Machine-learning estimates, not calculations

We ran estimated r2SCAN on Sn(C) diffusing via V(C) in the 0 charge state in 4H-SiC and found that its activation energy for migration is 6.22 eV. When silicon in place of one titanium atom beside rhenium substituting for titanium in anatase TiO2 is calculated with ML-predicted HSE06 (remark: shallow levels aren't counted), the (+1/0) level measured from the valence band maximum is 3.6 eV. We ran ML-estimated HSE06 on Ti on the Al sublattice with W on the Al sublattice as its nearest neighbour in sapphire (Al2O3) (remark: shallow levels aren't counted) and found that its transition level above valence band (+1/0) is 5.01 eV. When a nearest-neighbor pair of a Si_In substitution and lithium in place of one zinc atom in crystalline InGaZnO4, with Ga and Zn ordered in rows is calculated with ML-HSE06 (remark: shallow levels aren't counted), the ε(+1/0) above the valence band maximum is 0.46 eV. When the nearest-neighbour configuration of Be at a site normally held by Si and substitutional Ga on the Si site in α-quartz SiO2 is calculated with ML-estimated HSE06 (remark: shallow levels aren't counted), the ε(-2/-3) referenced to the valence band edge is 4.79 eV. When Ta substituting for Hf beside Br substituting for O in monoclinic HfO2 is calculated with estimated HSE06, the neutral complex dissociation energy is 0.96 eV. When Sb substituting Ge and migrating via a Ge vacancy, q = 0 in Ge (diamond-cubic) is calculated with estimated r2SCAN, the diffusion barrier is 0.92 eV. We ran surrogate HSE06 on the +2 state of Zr_i in zinc-blende CdTe and found that its diffusion barrier is 1.31 eV. We ran ML-predicted HSE06 on Fe_int with charge +2 in tetragonal ZrO2 and found that its kinetic barrier to long-range diffusion is 2.24 eV. We ran ML-HSE06 on Ge in place of one Hf atom beside a Ga atom occupying a Hf site in HfZrO4 in Pc (an ordered alloy) (remark: shallow levels aren't counted) and found that its -3/-5 ionization level above the VBM is 5.55 eV. We ran estimated HSE06 on the C_O-Mo_La pair in A-type La2O3 and found that its stabilization energy of the pair in C_O(+2) + Mo_La(+1) → C_O–Mo_La(+3) is 1.75 eV. When the 1NN complex of a single Cr interstitial with substitutional S on the Se site in 2H-WSe2 in P63/mmc is calculated with ML-estimated HSE06, the association energy for S_Se(0) + Cr_i(+1) → S_Se–Cr_i(+1) is 0.07 eV. When Hf on Mo's site next to P on S's site in 2H-MoS2 in P63/mmc is calculated with estimated HSE06 (remark: shallow levels aren't counted), the depth of the -1/-2 level below the CBM is 0.68 eV. When the La vacancy in the first coordination shell of a single Al vacancy in rhombohedral LaAlO3 is calculated with ML-HSE06 (remark: shallow levels aren't counted), the transition level for -2/-3 relative to the VBM is 1.22 eV. We ran estimated HSE06 on a single Fe interstitial and the Si-on-Al substitution side by side in wurtzite AlN in P63mc and found that its binding energy (positive if they attract) (between neutral defects) is 0.61 eV. We ran estimated HSE06 on C on N's site next to interstitial Cr in wurtzite GaN and found that its binding energy associated with C_N(0) + Cr_i(+2) → C_N–Cr_i(+2) is 2.03 eV. We ran estimated HSE06 on a Se atom occupying an As site paired with a vacant As site in zinc-blende AlAs in F-43m and found that its equilibrium binding energy at the conduction band's bottom is 0.68 eV. When vanadium migration by the interstitial mechanism in Sc2O3 in Ia-3 (bixbyite, charge +3) is calculated with ML-r²SCAN, the migration barrier is 1.68 eV. When Al on W's site next to Re on W's site in 2H-WS2 is calculated with surrogate HSE06, the reaction energy gain for Al_W(-2) + Re_W(+1) → Al_W–Re_W(-1) is 0.97 eV. When vanadium migration by the interstitial mechanism in SnO2 in P42/mnm (rutile, charge +2) is calculated with ML-predicted DFT (r2SCAN), the migration barrier is 1.13 eV. We ran estimated HSE06 on Li on Mg's site next to Te on O's site in rock-salt MgO and found that its binding energy with pair and constituents neutral is 2.51 eV. We ran estimated HSE06 on Al at a site normally held by In next to substitutional Mo on the In site in bixbyite In2O3 (remark: shallow levels aren't counted) and found that its thermodynamic +2/+1 level above the valence band is 2.43 eV. When a nearest-neighbor pair of a Ti_Ga substitution and substitutional In on the Ga sublattice in zinc-blende GaAs in F-43m is calculated with surrogate HSE06, the binding energy (positive if they attract) (In_Ga(0) + Ti_Ga(0) → In_Ga–Ti_Ga(0)) is 0.02 eV. When the I_C-Sn_C complex in C in Fd-3m is calculated with surrogate HSE06, the charge-neutral pair binding energy is -0.03 eV.